* Mg2GeS4 in Fd-3m: ML-r2SCAN+rVV10 estimated VBM–CBM gap 0.73 eV
* K2CS3 in C2/c, (001) surface, from the bulk band edges: ML-r2SCAN+rVV10 ionisation energy 4.71 eV
* ThNiIn in P-62m: ML-r2SCAN shear modulus of elasticity 44.6 GPa
* rubidium hydrogen sulfide in Amm2: ML-HSE06 estimated VBM–CBM gap 3.91 eV
* Ca4ScAsTe4 in Immm, (150) surface: ML-r2SCAN+rVV10 ionisation energy 4.36 eV
* C2S in I4/mmm: ML-r2SCAN+U and HSE06 high-frequency dielectric constant ε∞ 3.35
* SrLaLi4In2 (0001) surface in P-6m2: ML-r2SCAN work function 2.34 eV
* YGaPb2O6 in C2/m: ML-r2SCAN electronic contribution to the dielectric constant from r2SCAN 5.92
* BaLa2Sc2O7 in P42/mnm, Co at the Sc position, under the most favorable growth conditions for the defect: ML-r2SCAN with HSE06 band edges (remark: further charges may be stable) formation energy ΔEf with the Fermi level at the center of the bandgap 0.31 eV
* triclinic HfZrO4(001) [baddeleyite (001)] contacted by cubic Mo3Si(100): ML-r2SCAN+rVV10 with HSE06 band edges (remark: this method failed a lab check) Schottky barrier Φn 1.35 eV
* monolayer BiOI on Rh(110): ML-r2SCAN+rVV10 with HSE06 band edges (remark: this method failed a lab check) Schottky barrier Φn -0.43 eV
* C8H12N2O4 in P-1: ML-HSE06 estimated VBM–CBM gap 4.90 eV
* Y2Si2O7 in C2/m, interstitial Y, in the growth that favours it most: ML-r2SCAN with HSE06 band edges (remark: further charges may be stable) formation energy ΔEf with the Fermi level at the center of the bandgap 1.80 eV
* AgAu3Si4P4 in P63mc: ML-r2SCAN formation energy -0.13 eV/atom
* CdSiP2 in I-42d, P on Si's site: ML-r2SCAN with HSE06 band edges (remark: further charges may be stable) (0/1+) donor level above the valence band 1.80 eV
* Si46Sb4Se50 glass: an ML model of a learned potential mass density 3.33 g/cc